C₉H₃Mn₂FO₆ (C2/c) by ML-r²SCAN+rVV10 shifted to the HSE06 gap → absorption threshold for vertical transitions at α = 10 μm⁻¹ 4.47 eV
C₄H₁₀SeTe (P2₁/c) by ML-r²SCAN+rVV10 shifted to the HSE06 gap → absorption threshold for vertical transitions at α = 10 μm⁻¹ 4.07 eV
SrScGaO4 (I-4m2) by ML-r²SCAN shifted to the HSE06 gap → absorption threshold for vertical transitions at α = 10 μm⁻¹ 6.00 eV
LiH₇C₁₁O₄ (Fdd2) by ML-r²SCAN+rVV10 shifted to the HSE06 gap → absorption threshold for vertical transitions at α = 10 μm⁻¹ 3.71 eV
Bi2LaYO6 (I4/m) by ML-r²SCAN shifted to the HSE06 gap → absorption threshold for vertical transitions at α = 10 μm⁻¹ 4.21 eV
LiAt (Fm-3m) by ML-r²SCAN shifted to the HSE06 gap+SOC → absorption threshold for vertical transitions at α = 10 μm⁻¹ 4.16 eV
SiP₄O₁₂ (C2/c) by ML-r²SCAN shifted to the HSE06 gap → absorption threshold for vertical transitions at α = 10 μm⁻¹ 9.48 eV
BaSi₂H₄C₂F₁₀ (F222) by ML-r²SCAN+rVV10 shifted to the HSE06 gap → absorption threshold for vertical transitions at α = 10 μm⁻¹ 9.31 eV
CoSbSe (Pbca) by ML-r²SCAN+rVV10 shifted to the HSE06 gap → absorption threshold for vertical transitions at α = 10 μm⁻¹ 1.61 eV
Ca₂ZnWN₄ (Pmn2₁) by ML-r²SCAN shifted to the HSE06 gap → absorption threshold for vertical transitions at α = 10 μm⁻¹ 4.09 eV
C₁₄H₁₀N₆O₄Pb (Cc) by ML-r²SCAN+rVV10 shifted to the HSE06 gap → absorption threshold for vertical transitions at α = 10 μm⁻¹ 4.20 eV
C₁₃H₉ClAl₂O₄ (C2/c) by ML-r²SCAN+rVV10 shifted to the HSE06 gap → absorption threshold for vertical transitions at α = 10 μm⁻¹ 4.57 eV
CsRhBr3 (C2/c) by ML-r²SCAN+U+rVV10 shifted to the HSE06 gap → absorption threshold for vertical transitions at α = 10 μm⁻¹ 2.87 eV
RbK₃PO₃N (P2₁3) by ML-r²SCAN shifted to the HSE06 gap → absorption threshold for vertical transitions at α = 10 μm⁻¹ 5.68 eV
ordered GaAs₀.₇₅P₀.₂₅ (Pmm2) by ML-r²SCAN+rVV10 shifted to the HSE06 gap → absorption threshold for vertical transitions at α = 10 μm⁻¹ 2.86 eV
BaRhF₅ (P2₁/c) by ML-r²SCAN shifted to the HSE06 gap → absorption threshold for vertical transitions at α = 10 μm⁻¹ 4.80 eV